Calculated results with some random noise added

formula & symmetry & system & method & remark & result \\
\hline
monoclinic HfO2 & P21/c & Sr on Hf's site next to Sr on Hf's site & approximate HSE06 hybrid DFT & the host may rearrange around Sr_Hf–Sr_Hf(0); the host may rearrange around Sr_Hf–Sr_Hf(-2) & trap level E$_t$ − E$_v$ (2-/0) 1.58 eV \\
4H-silicon carbide & - & N on the C site next to a N interstitial & approximate HSE06 hybrid DFT & - & trap level E$_t$ − E$_v$ (1+/2+) 0.74 eV \\